I-42m Zr3GeO8(001) on R-3m B6O(01-12); ML-r2SCAN+rVV10 with HSE06 band edges; valence band offset ΔEv (positive if lower in B₆O) -2.9 eV
Fm-3m BaO(100) on P63/mmc CuAlO2(11-20); ML-r2SCAN+rVV10 with HSE06 band edges; valence band offset ΔEv (positive if lower in CuAlO₂) -0.7 eV